tetragonal KNdO2 in P4_2/n by ML-DFT-r2SCAN (remark: without LO-TO splitting) → top zone-centre optical mode 511 cm-1
Li2CO3(001) (zabuyelite structure) covered by Pt(111) by ML-r²SCAN+rVV10 with HSE06 band edges → electron Schottky barrier 5.04 eV
ZrSiSe/single-layer BiOCl junction by ML-r²SCAN+rVV10 → unrelaxed work of adhesion 0.22 J m-2
Te in Fm-3m, dilute Ru solute by ML-DFT-r2SCAN → E_sol relative to the pure solute element 0.14 eV
trigonal Na6OTe2 in P-3m1, H interstitial (H_{i}) by ML-DD-RSH-CAM (remark: further charges may be stable) → transition level ε(+/0) measured from the VBM 2.66 eV
rhombohedral O3Te in R-3c, Mn at the Te position (Mn_{Te}) by ML-r²SCAN with HSE06 band edges (remark: further charges may be stable) → transition level ε(+/0) measured from the VBM 1.08 eV
Ca2ZnO3 in P-3m1, temperature: 300 by ML-DFT-r2SCAN → direction-averaged phonon thermal conductivity of the isotopically pure crystal at room temperature from the Boltzmann transport equation with r2SCAN 3.05 W/mK
amorphous Si50Al30Hf20 oxynitride with 35% N by ML-DFT-r2SCAN (remark: a learned potential made the glass) → static relative permittivity εr 9.6
orthorhombic HgSe4Zn3 in Pmn2_1, temperature: 300 by ML-r²SCAN+rVV10 → direction-averaged phonon thermal conductivity of the isotopically pure crystal at room temperature from the Boltzmann transport equation with r2SCAN 2.56 W/mK
monoclinic AcPuRb2Te4 in P2/m by ML-DFT-HSE06 → predicted energy band gap 1.78 eV
orthorhombic Bi3S7SbTe in Pmn2_1 by ML-r²SCAN+rVV10 → electron band mass 0.47 m0
PbHf0.75Ti0.25O3/SrZr0.5Hf0.5O3 on Ca0.5Pb0.5Sn0.5Ti0.5O3(001) by an ML model of a dielectric-dependent hybrid with spin–orbit coupling (remark: this method failed a lab check) → conduction band lineup (second layer measured from the first layer) 1.64 eV